Estimates, from a fitted model

Each compound, then its ML-estimated energy gap [electron volts]
BaFeC2O6 = 3.32
Gd<sub>4</sub>O<sub>4</sub>S<sub>0.4</sub>Se<sub>3.6</sub>Ti = 0.45
BaAl<sub>4</sub>S<sub>1.05</sub>Se<sub>5.95</sub> = 3.43
PdRb<sub>3</sub>Br<sub>5</sub> = 1.66
BiIn<sub>6</sub>Ba<sub>9</sub>I<sub>3</sub>O<sub>18</sub> = 2.85
Sn<sub>7</sub>Cs<sub>4</sub>S<sub>16</sub> = 2.37
Sn<sub>0.95</sub>Ge<sub>0.05</sub>O<sub>2</sub> [P4<sub>2</sub>/mnm] = 3.79
NClO [Pmmn] = 3.62